ML-r²SCAN gives amorphous Al88Y12 oxynitride with 42% N (remark: a learned potential made the glass) a static dielectric constant ε0 of 10.7. ML-r²SCAN+rVV10 predicts that amorphous 43.9In2O3–37.4HfO2–18.7ZrO2 (mol%) (remark: a learned potential made the glass) has a density (d) of 7.37 g/cc. ML-r²SCAN, from the Fermi surface gives Sc3WMn8 (space group R3m) an average unscreened plasma frequency of 1.63 eV. ML-r²SCAN+rVV10 predicts that the (100) Ca3TeP60S11 surface (space group Fdd2, #43) (from the bulk band edges) has an ionization energy of 5.31 eV. ML-r²SCAN+rVV10 with HSE06 band edges predicts that hexagonal AlN(10-10) on monoclinic BiScO3(010) has a VBO (film relative to the substrate) of 0.32 eV. ML-r²SCAN+U gives CaLa2Cr2Ti2O12 (space group C2) a G of 105 GPa. ML-r²SCAN with HSE06 band edges gives Zr on La's site in LaScO3 (space group P63cm) (in the growth that favours it most) (remark: further charges may be stable) a formation energy with the Fermi level at midgap of -0.99 eV. ML-r²SCAN+rVV10 predicts that NiSnSe (space group Pmn21, #31) has an estimated energy gap of 0.00 eV.